| compound | space group | case | theory | remark | result |
|---|---|---|---|---|---|
| Ca3SbO6 | C2/m | V_O^{×}, O-rich regime | ML-r2SCAN | - | E_f -0.26 eV |
| Bi(0001) in contact with Hf-terminated orthorhombic perovskite-structured SrHfO3(101) | - | - | ML-r²SCAN+rVV10 | this method failed a lab check | work of separation (WoS) 0.45 J m-2 |